Surrogate-model predictions

tetragonal CoPt (001) on a TiO₂ (110) [P4₂/mnm] substrate was studied in ML-estimated r2SCAN+rVV10 (remark: this method failed a lab check: work of separation), where its separation work equals 1.54 J/m2.
Within ML-estimated r2SCAN+rVV10, I4/mcm SrS2(112) on R3m MoS2(0001) is found to have a separation work of 0.42 J/m2.